Machine-learning estimates, not calculations

The nearest-neighbour configuration of the Si_Ga substitutional defect and the Mn interstitial in hexagonal GaN was studied in ML-HSE06 (remark: shallow levels aren't counted), where its +4/+3 level, VBM-referenced equals 0.06 eV.

Within ML-estimated HSE06, the Ge_In-Co_i complex in bixbyite In2O3 [Ia-3] (remark: shallow levels aren't counted) is found to have a ε(+3/+2) referenced to the valence band edge of 1.63 eV.

A nearest-neighbor pair of substitutional Ti on the Si sublattice and substitutional Sn on the Si sublattice in 4H-SiC was studied in surrogate HSE06 (remark: shallow levels aren't counted), where its transition level for 0/-1 relative to the VBM equals 3.02 eV.

Within surrogate HSE06, a nearest-neighbor pair of a N_i interstitial and Sn on the Al site in B3 AlAs (remark: shallow levels aren't counted) is found to have a E(+1/0) − E_VBM of 0.39 eV.

Ca on Al's site next to interstitial F in α-Al2O3 [R-3c] was studied in ML-predicted HSE06 (remark: shallow levels aren't counted), where its transition level for +2/+1 relative to the VBM equals 0.26 eV.

Y at a site normally held by Si next to Lu occupying one Si site in β-Si3N4 was studied in ML-estimated HSE06 (remark: shallow levels aren't counted), where its transition level above valence band (+1/0) equals 0.33 eV.

The nearest-neighbour pair of Sr on the Ga sublattice and Be at a site normally held by Ga in β-Ga2O3 was studied in ML-HSE06 (remark: shallow levels aren't counted), where its 0/-1 level, VBM-referenced equals 1.49 eV.

A silicon atom occupying a hafnium site beside a P_Hf substitution in monoclinic HfO2 [P21/c] was studied in surrogate HSE06 (remark: shallow levels aren't counted), where its -4/-5 ionization level above the VBM equals 5.52 eV.

Ba on Si's site next to Sn on Si's site in α-quartz SiO2 [P3221] was studied in surrogate HSE06 (remark: shallow levels aren't counted), where its thermodynamic charge transition level (+2/+1) from the valence band equals 0.49 eV.

Within ML-HSE06, interstitial chromium beside substitutional niobium on the tin sublattice in rutile SnO2 (remark: shallow levels aren't counted) is found to have a ε(+3/+2) − E_V of 1.99 eV.

The nearest-neighbour configuration of one H atom in an interstitial position and one Fe atom in an interstitial position in diamond was studied in ML-predicted HSE06 (remark: shallow levels aren't counted), where its 0/-1 level relative to the VBM equals 5.14 eV.

Within ML-HSE06, interstitial C next to a Na atom at an interstitial site in zinc-blende GaAs (remark: shallow levels aren't counted) is found to have a transition level for +1/0 relative to the VBM of 0.77 eV.

A nearest-neighbor pair of an extra, interstitial Be atom and In substituting for Ge in SiGe, ordered as zinc blende (the real alloy is random) was studied in estimated HSE06 (remark: shallow levels aren't counted), where its +1/-1 ionization level above the VBM equals 0.74 eV.

Within ML-estimated HSE06, the Sb_B-Mn_i pair in BN [F-43m] (remark: shallow levels aren't counted) is found to have a thermodynamic charge transition level (+1/0) from the valence band of 4.28 eV.

Within ML-estimated HSE06, an extra, interstitial Ni atom beside N replacing a Ge atom in germanium (remark: shallow levels aren't counted) is found to have a location of ε(+1/-1) above the valence band edge of 0.15 eV.

As substituting for O next to N replacing an O atom in litharge-type SnO was studied in surrogate HSE06 (remark: shallow levels aren't counted), where its transition level above valence band (0/-1) equals 0.33 eV.

Within ML-estimated HSE, a pair made of substitutional Sb and vanadium in an interstitial position in Si (silicon) (remark: shallow levels aren't counted) is found to have a (0/+) thermodynamic transition level above the valence band edge of 0.95 eV.

Within ML-HSE06, Mg on Hf's site next to a vacancy of Hf in zircon-type HfSiO4 (remark: shallow levels aren't counted) is found to have a thermodynamic +1/0 level above the valence band of 0.63 eV.

One N atom in an interstitial position paired with P on the O sublattice at nearest-neighbour distance in α-quartz GeO2 was studied in ML-predicted HSE06 (remark: shallow levels aren't counted), where its transition level above valence band (-1/-2) equals 5.02 eV.

Na at a Zr site paired with a N interstitial in Hf0.5Zr0.5O2 in hafnia's polar orthorhombic form, with Hf and Zr in alternate (001) planes was studied in ML-HSE06 (remark: shallow levels aren't counted), where its -1/-2 thermodynamic level (from VBM) equals 2.63 eV.

An interstitial Co atom directly beside a single Li atom replacing Zn in B4 ZnO was studied in surrogate HSE06 (remark: shallow levels aren't counted), where its transition level above valence band (+2/+1) equals 0.97 eV.

A complex of a Ti_Be substitution and yttrium replacing a beryllium atom in wurtzite BeO [P63mc] was studied in estimated HSE06 (remark: shallow levels aren't counted), where its ε(0/-1) − E_V equals 7.61 eV.

Within ML-predicted HSE06, a complex of the Ba-on-Ga substitution and the Al_Ga substitutional defect at nearest-neighbour separation in 3C-GaP (remark: shallow levels aren't counted) is found to have a thermodynamic 0/-1 level above the valence band of 0.57 eV.

Within estimated HSE06, an In_Zr substitution beside gallium in place of one zirconium atom in monoclinic ZrO2 (remark: shallow levels aren't counted) is found to have a thermodynamic +1/0 level above the valence band of 0.42 eV.